{"compound": "W-terminated WC(0001)/Ca(111) interface", "method": "ML-r2SCAN+rVV10", "remark": "this method failed a lab check", "work of separation W_sep [J/m²]": 2.19}
{"compound": "Cu3Au(111) on LaAlO3(10−10) (rhombohedral perovskite structure)", "method": "ML-r2SCAN+rVV10", "remark": "this method failed a lab check", "work of separation W_sep [J/m²]": 0.88}
{"compound": "NbC(001)/Ta(110) interface", "method": "ML-r2SCAN+rVV10", "remark": "this method failed a lab check", "work of separation W_sep [J/m²]": 3.88}
{"compound": "ZnF₂(110)/AgMg(110) interface", "method": "ML-r2SCAN+rVV10", "remark": "this method failed a lab check", "work of separation W_sep [J/m²]": 1.15}
{"compound": "YAlO₃(100)/CuAu(101) interface", "method": "ML-r2SCAN+rVV10", "remark": "this method failed a lab check", "work of separation W_sep [J/m²]": 1.09}
{"compound": "Ti₂N(110)/Al(111) interface", "method": "ML-r2SCAN+rVV10", "remark": "this method failed a lab check", "work of separation W_sep [J/m²]": 2.97}
{"compound": "MgTiO₃(0001)/Pd(001) interface", "method": "ML-r2SCAN+rVV10", "remark": "this method failed a lab check", "work of separation W_sep [J/m²]": 1.04}
{"compound": "LaAlO₃(10−10)/Sb(0001) interface", "method": "ML-r2SCAN+rVV10", "remark": "this method failed a lab check", "work of separation W_sep [J/m²]": 0.34}
{"compound": "Ta₂Si(112)/Pt(111) interface", "method": "ML-r2SCAN+rVV10", "remark": "this method failed a lab check", "work of separation W_sep [J/m²]": 5.19}
{"compound": "ZrC(110)/CuPd(110) interface", "method": "ML-r2SCAN+rVV10", "remark": "this method failed a lab check", "work of separation W_sep [J/m²]": 3.79}
{"compound": "LaAlO₃(10−10)/Bi(0001) interface", "method": "ML-r2SCAN+rVV10", "remark": "this method failed a lab check", "work of separation W_sep [J/m²]": 0.35}
{"compound": "Pd(001) on MgO(110) (rock salt structure)", "method": "ML-r2SCAN+rVV10", "remark": "this method failed a lab check", "work of separation W_sep [J/m²]": 1.95}
{"compound": "Y₂SiO₅(001)/Al(001) interface", "method": "ML-r2SCAN+rVV10", "remark": "this method failed a lab check", "work of separation W_sep [J/m²]": 1.02}
{"compound": "LiGaO₂(010)/Bi(0001) interface", "method": "ML-r2SCAN+rVV10", "remark": "this method failed a lab check", "work of separation W_sep [J/m²]": 0.40}
{"compound": "YF₃(111)/TiN(001) interface", "method": "ML-r2SCAN+rVV10", "remark": "this method failed a lab check", "work of separation W_sep [J/m²]": 0.88}
{"compound": "SrF₂(110)/Au(111) interface", "method": "ML-r2SCAN+rVV10", "remark": "this method failed a lab check", "work of separation W_sep [J/m²]": 0.44}
{"compound": "BaO(110)/NiAl(110) interface", "method": "ML-r2SCAN+rVV10", "remark": "this method failed a lab check", "work of separation W_sep [J/m²]": 1.39}
{"compound": "NiAl(110) on MgWO4(−111) (wolframite structure)", "method": "ML-r2SCAN+rVV10", "remark": "this method failed a lab check", "work of separation W_sep [J/m²]": 0.79}
{"compound": "baddeleyite-type ZrO₂(111)/W(110) interface", "method": "ML-r2SCAN+rVV10", "remark": "this method failed a lab check", "work of separation W_sep [J/m²]": 1.85}
{"compound": "Pd₂Si(11−21)/Pd(001) interface", "method": "ML-r2SCAN+rVV10", "remark": "this method failed a lab check", "work of separation W_sep [J/m²]": 3.72}
{"compound": "MoO₂(010)/Pt₃Sn(111) interface", "method": "ML-r2SCAN+rVV10", "remark": "this method failed a lab check", "work of separation W_sep [J/m²]": 0.85}
{"compound": "TiN(001)/Sc(0001) interface", "method": "ML-r2SCAN+rVV10", "remark": "this method failed a lab check", "work of separation W_sep [J/m²]": 2.79}
{"compound": "Ni₂Si(210)/W(110) interface", "method": "ML-r2SCAN+rVV10", "remark": "this method failed a lab check", "work of separation W_sep [J/m²]": 4.84}
{"compound": "Co(0001) on Y-ended YB2(11−21) (aluminium diboride structure)", "method": "ML-r2SCAN+rVV10", "remark": "this method failed a lab check", "work of separation W_sep [J/m²]": 2.87}
{"compound": "LaOCl(001)/Pb(001) interface", "method": "ML-r2SCAN+rVV10", "remark": "this method failed a lab check", "work of separation W_sep [J/m²]": 0.25}
{"compound": "RhSi(110)/Pt(001) interface", "method": "ML-r2SCAN+rVV10", "remark": "this method failed a lab check", "work of separation W_sep [J/m²]": 4.11}
{"compound": "TiSi(210)/Nb(110) interface", "method": "ML-r2SCAN+rVV10", "remark": "this method failed a lab check", "work of separation W_sep [J/m²]": 3.80}
{"compound": "Pd₂Si(10−11)/Rh(111) interface", "method": "ML-r2SCAN+rVV10", "remark": "this method failed a lab check", "work of separation W_sep [J/m²]": 3.50}
{"compound": "YSi(010)/Au(001) interface", "method": "ML-r2SCAN+rVV10", "remark": "this method failed a lab check", "work of separation W_sep [J/m²]": 2.72}
{"compound": "LaInO₃(100)/Hf(0001) interface", "method": "ML-r2SCAN+rVV10", "remark": "this method failed a lab check", "work of separation W_sep [J/m²]": 3.67}
{"compound": "LiNbO₃(11−20)/Pb(111) interface", "method": "ML-r2SCAN+rVV10", "remark": "this method failed a lab check", "work of separation W_sep [J/m²]": 0.36}
{"compound": "CaO(110)/Na(110) interface", "method": "ML-r2SCAN+rVV10", "remark": "this method failed a lab check", "work of separation W_sep [J/m²]": 0.93}